Neural-network predictions for materials that may not exist (not first-principles results):

Compound & Space group & System & Theory & Remark & Result \\
\hline
CuScS$_2$ & P6$_3$/mmc & - & ML-r2SCAN meta-GGA & without LO-TO splitting & highest phonon wavenumber at q = 0 (without LO–TO splitting) 403 1/cm \\
RbKAuP & P2$_1$/m & - & ML-r2SCAN meta-GGA & - & ε$_∞$ (r2SCAN) 6.22 \\
In$_2$GeSe & I$\bar{4}$2d & Ce substitutional on In & ML-HSE06 hybrid DFT & further charges may be stable & (+/0) level relative to the valence band maximum 0.16 eV \\
Cs3Ca3AlSb4 & P63mc & - & ML-r2SCAN+rVV10 & without LO-TO splitting & highest phonon wavenumber at q = 0 (without LO–TO splitting) 300 1/cm \\